Formula, Method, Remark, Electron injection barrier [eV]
NbIr on 3C-SiC(100), ML-r2SCAN with HSE06 band edges, this method failed a lab check, 0.6
TiAl3 on In2AsP(110), ML-r2SCAN with HSE06 band edges, this method failed a lab check, -0.2
Ti5Si3 on ZnO(0001), ML-r2SCAN with HSE06 band edges, this method failed a lab check, -0.8
"LaPd5 on silicon(100), with segregated In", ML-r2SCAN with HSE06 band edges, this method failed a lab check, 0.6
Rh3Te2 on AlGaN2(10-10), ML-r2SCAN with HSE06 band edges, this method failed a lab check, 2.3
Hf4CuSi4 on zinc telluride (001), ML-r2SCAN with HSE06 band edges, this method failed a lab check, 1.2
YZn12 on β-Ga2O3(010), ML-r2SCAN with HSE06 band edges, this method failed a lab check, 0.5
PdCu3 on AlGaAs2(001), ML-r2SCAN with HSE06 band edges, this method failed a lab check, 1.0
La5Si3 on zinc oxide (0001), ML-r2SCAN with HSE06 band edges, this method failed a lab check, -0.5
scandium phosphide on AlGaAs2(001), ML-r2SCAN with HSE06 band edges, this method failed a lab check, 1.0
NbCrN on N-terminated diamond(111), ML-r2SCAN with HSE06 band edges, this method failed a lab check, 2.0
TaPt2 on germanium(110), ML-r2SCAN with HSE06 band edges, this method failed a lab check, 0.6
NbRh3 on ZnO(10-10), ML-r2SCAN with HSE06 band edges, this method failed a lab check, 0.0
TiCr2 on cadmium selenide (0001), ML-r2SCAN with HSE06 band edges, this method failed a lab check, -0.5
ScNi on InGaAs2(001), ML-r2SCAN with HSE06 band edges, this method failed a lab check, -0.3
ZrZn2 on 4H-SiC(000-1), ML-r2SCAN with HSE06 band edges, this method failed a lab check, 1.6
LaIr2 on N-terminated diamond(110), ML-r2SCAN with HSE06 band edges, this method failed a lab check, 2.8
"Ti2N on Si(110), with segregated Sr", ML-r2SCAN with HSE06 band edges, this method failed a lab check, 0.3
YIn3 on diamond(100), ML-r2SCAN with HSE06 band edges, this method failed a lab check, 4.3
vanadium digermanide on indium phosphide (100), ML-r2SCAN with HSE06 band edges, this method failed a lab check, 0.3
Mg2Cu on InGaP2(001), ML-r2SCAN with HSE06 band edges, this method failed a lab check, 0.6
palladium on boron phosphide (110), ML-r2SCAN with HSE06 band edges, this method failed a lab check, 1.3
titanium monoselenide on aluminum nitride (0001), ML-r2SCAN with HSE06 band edges, this method failed a lab check, 1.4
ScCu on silicon(111), ML-r2SCAN with HSE06 band edges, this method failed a lab check, 0.2
rhenium monosilicide on zinc oxide (0001), ML-r2SCAN with HSE06 band edges, this method failed a lab check, -0.8
Gd3Si5 on O-terminated diamond(100), ML-r2SCAN with HSE06 band edges, this method failed a lab check; 4f levels left out, 2.9
PtIn2 on InAlAs2(001), ML-r2SCAN with HSE06 band edges, this method failed a lab check, 0.7
Sc2Sb on diamond(100), ML-r2SCAN with HSE06 band edges, this method failed a lab check, 4.0
iridium monosilicide on aluminum nitride (000-1), ML-r2SCAN with HSE06 band edges, this method failed a lab check, 2.3
Zr3Ga2 on InP(001), ML-r2SCAN with HSE06 band edges, this method failed a lab check, 0.3
YIr2 on indium arsenide (100), ML-r2SCAN with HSE06 band edges, this method failed a lab check, -0.6
copper disulfide on silicon(110), ML-r2SCAN with HSE06 band edges, this method failed a lab check, 0.3